Surrogate-model predictions

Q: What does estimated r2SCAN+rVV10 give for Pnma Ni2Ge(100) on I4/mcm Nb5Si3(110)?
A: The work of separation is 4.04 J/m².

Task: estimate the estimated r2SCAN+rVV10 result for the Mo(110)/LaGaO3(010) (orthorhombic perovskite type) interface (remark: this method failed a lab check: a work of adhesion's change between two substrates).
Answer: work of separation 2.88 J/m²

Task: estimate the estimated r2SCAN+rVV10 result for a trigonal CaI2(0001)/cubic CdSe(111)A stack.
Answer: work of separation 0.17 J/m²

Q: What does estimated r2SCAN+rVV10 give for a monoclinic YTaO4(010)/hexagonal Al5C3N(0001) stack?
A: The work of separation is 0.72 J/m².

Q: What does estimated r2SCAN+rVV10 give for Fd-3m Pd13Te3(100) on Fm-3m ScAs(100)?
A: The work of separation is 2.21 J/m².

Task: estimate the estimated r2SCAN+rVV10 result for a rhombohedral PtTe(0001)/chalcopyrite CuBS2(110) stack (remark: this method failed a lab check: work of separation).
Answer: work of separation 0.41 J/m²

Q: What does estimated r2SCAN+rVV10 give for a bixbyite Gd2O3(110)/orthorhombic perovskite YScO3(100) stack?
A: The work of separation is 1.96 J/m².

Q: What does estimated r2SCAN+rVV10 give for Fm-3m Ir(100) on I-43m Li3NbO4(100) (remark: this method failed a lab check: work of separation)?
A: The work of separation is 1 J/m².

Q: What does estimated r2SCAN+rVV10 give for an ε-Ni3N(0001)/cubic LuRh2(111) stack?
A: The work of separation is 4.31 J/m².

Task: estimate the estimated r2SCAN+rVV10 result for Fm-3m Ir(111) on Fm-3m InTe(100).
Answer: work of separation 2.01 J/m²

Task: estimate the estimated r2SCAN+rVV10 result for the Ti(0001)/TiAl-terminated Ti3AlC(001) (antiperovskite type) interface (remark: this method has passed no lab check, and failed one on pairs that react).
Answer: work of separation 3.58 J/m²

Q: What does estimated r2SCAN+rVV10 give for a CrB-type TaB(010)/MAX-phase Ti2GaN(10-10) stack?
A: The work of separation is 3.65 J/m².

Task: estimate the estimated r2SCAN+rVV10 result for an orthorhombic CaCl2(100)/cubic CdSe(100) stack.
Answer: work of separation 0.36 J/m²

Task: estimate the estimated r2SCAN+rVV10 result for a D0a Cu3Al(001)/orthorhombic Ag2BaSnS4(001) stack (remark: this method failed a lab check: work of separation).
Answer: work of separation 0.87 J/m²

Q: What does estimated r2SCAN+rVV10 give for a CsCl-type ErMg(100)/tetragonal WO3(001) stack (remark: this method failed a lab check: work of separation)?
A: The work of separation is 4.49 J/m².

Q: What does estimated r2SCAN+rVV10 give for a tetragonal BaNb4O6(001)/hexagonal Cd(10-11) stack?
A: The work of separation is 0.92 J/m².

Task: estimate the estimated r2SCAN+rVV10 result for an orthorhombic RuB2(001)/hexagonal Pm(0001) stack.
Answer: work of separation 3.54 J/m²

Task: estimate the estimated r2SCAN+rVV10 result for R-3m HgIn(10-14) on Fm-3m PbF2(111) (remark: this method failed a lab check: work of separation).
Answer: work of separation 0.42 J/m²

Q: What does estimated r2SCAN+rVV10 give for P-4m2 AlInAs2(100) [zincblende (110)] on Pm-3m SrTiO3(100)?
A: The work of separation is 1.03 J/m².

Q: What does estimated r2SCAN+rVV10 give for a matlockite-type BaHBr(001)/stannite-type Cu2CdSnTe4(001) stack?
A: The work of separation is 0.34 J/m².

Q: What does estimated r2SCAN+rVV10 give for Pm-3m HfRu(110) on Cmcm TaB(001)?
A: The work of separation is 5.13 J/m².

Q: What does estimated r2SCAN+rVV10 give for a cubic AlP(111)A/scheelite-type SrZnF4(001) stack?
A: The work of separation is 1.34 J/m².

Q: What does estimated r2SCAN+rVV10 give for a D03 LaMg3(110)/pyrochlore Gd2Ti2O7(110) stack (remark: this method failed a lab check: work of separation)?
A: The work of separation is 1.49 J/m².

Task: estimate the estimated r2SCAN+rVV10 result for a hexagonal MoP(10-10)/orthorhombic NiGe(011) stack.
Answer: work of separation 1.93 J/m²

Task: estimate the estimated r2SCAN+rVV10 result for a monoclinic MoO2(10-1)/cubic YPd3(111) stack.
Answer: work of separation 2.03 J/m²

Q: What does estimated r2SCAN+rVV10 give for Fm-3m CoSi2(111) on F-43m GaP(111)B (remark: this method failed a lab check: work of separation)?
A: The work of separation is 1.84 J/m².

Task: estimate the estimated r2SCAN+rVV10 result for a trigonal CaSb2O6(10-11)/trigonal ZrS2(0001) stack.
Answer: work of separation 0.28 J/m²

Q: What does estimated r2SCAN+rVV10 give for a tetragonal TiAl(001)/high-temperature hexagonal BaAl2O4(0001) stack (remark: this method failed a lab check: work of separation)?
A: The work of separation is 2.06 J/m².

Q: What does estimated r2SCAN+rVV10 give for a tetragonal MoO2(001)/ε-Cu15Si4(100) stack?
A: The work of separation is 2 J/m².

Q: What does estimated r2SCAN+rVV10 give for a cubic ScPd3(100)/orthorhombic AlInN2(100) [wurtzite (11-20)] stack (remark: this method failed a lab check: work of separation)?
A: The work of separation is 3.67 J/m².

Q: What does estimated r2SCAN+rVV10 give for a trigonal HfTe2(0001)/hexagonal Ba4Ta2O9(0001) stack (remark: this method failed a lab check: work of separation)?
A: The work of separation is 0.32 J/m².

Task: estimate the estimated r2SCAN+rVV10 result for P42/ncm AuBr(001) on I4/mmm Ca4Sb2O(001).
Answer: work of separation 0.32 J/m²